CuPd₁₂Y₃ in P4/mmm, no. 123 by ML-r2SCAN → formation energy -0.64 eV per atom
C₆H₁₄O₆ (010) surface in P2₁, no. 4, from the bulk band edges by ML-r2SCAN → valence band maximum below the vacuum level 6.51 eV
Li2NbVS4 in P-6m2 by ML-r²SCAN, quasi-harmonic to first order → direction-averaged linear expansion coefficient α_L(300 K) computed with the r2SCAN functional 15.0 ppm/°C
FRb in Cmcm, no. 63 by ML-r²SCAN+rVV10 → formation energy -2.88 eV per atom
CdCu₂O₄ in I4₁/a, no. 88 by ML-r2SCAN → bulk modulus 149 GPa
Au₄Fe₃MgV₃Zn in Pnma, no. 62, Fe diffusion via vacancies, path: the easiest by ML-r²SCAN on a learned potential's paths → E_m 1.04 eV
amorphous Co48Bi35Al17 oxide by ML-r²SCAN+rVV10 (remark: a learned potential made the glass) → ΔE_form -1.80 eV per atom
Ca₃WO₆(001)/GaP(110) junction by ML-r²SCAN+rVV10 (remark: this method failed a lab check) → work of interfacial separation 1.09 J m⁻²
TaN-terminated ε-Fe2N-type Ta₂N(1̄21̄1)/Ir(001) interface by ML-r²SCAN+rVV10 (remark: this method failed a lab check) → work of separation (WoS) 5.68 J m⁻²
Ga(010)/SnSe monolayer junction by ML-r²SCAN+rVV10 → unrelaxed work of separation W_sep 1.05 J m⁻²
amorphous Ge22Ga10S40Se28 by ML-r²SCAN+D3 (remark: a learned potential made the glass) → energy of formation per atom -0.30 eV per atom
crystalline ScPtC₂ deposited on a-HfSiO₄ by ML-r2SCAN (remark: a learned potential made the glass) → unrelaxed work of separation 1.95 J m⁻²
Ba₂NO₃Ta in Immm, no. 71, Ba-on-Ta antisite defect by ML-r²SCAN with HSE06 band edges (remark: further charges may be stable) → (−/0) defect level above the top of the valence band 0.48 eV
Ga₈In₃SnZr₈ in R3, no. 146 by ML-r2SCAN → plasma energy 2.44 eV
Fm-3m ScSe(100) on Fd-3m MgAl2O4(100), fit 2 by ML-r²SCAN+rVV10 with HSE06 band edges (remark: this method failed a lab check) → Schottky barrier to the conduction band 2.40 eV
P3221 SiO2(10-10) on P212121 As2O5(101) by ML-r²SCAN+rVV10 with HSE06 band edges → VBO (film − the substrate) -0.79 eV
GaSi₂Sn₂ in I4̄, no. 82 by ML-r²SCAN+rVV10 → shear modulus of elasticity 22.5 GPa
amorphous SiO₂/HfO₂ with a dipole layer of Gd oxide (3.6×10¹⁴ cations/cm²) by ML-r2SCAN (remark: a learned potential made the glass; this method failed a lab check; the HfO2 is largely crystalline) → threshold-voltage change (ΔV_TH) -0.446 V
IrPd5Zn6 in Cmmm by ML-r2SCAN → shear modulus of elasticity 63 GPa
Ag₂CdS₂Se₂Si in C2, no. 5, S vacancy by ML-r²SCAN with HSE06 band edges (remark: further charges may be stable) → (−/0) defect level above the top of the valence band 1.53 eV
Mg₂SiO₄(101) on top of ZnSnAs₂(110), lattice match 2 by ML-r²SCAN+rVV10 with HSE06 band edges → VBO (film − the substrate) -2.79 eV
TiO₂(001) (anatase type)/Pb(111) interface by ML-r²SCAN+rVV10 with HSE06 band edges → Schottky barrier to the conduction band 0.08 eV
crystalline IrTc deposited on a-Al₂O₃ by ML-r2SCAN (remark: a learned potential made the glass) → unrelaxed work of separation 1.75 J m⁻²
B₈InPd₁₅ in Cm, no. 8 by ML-r2SCAN → plasma energy 3.03 eV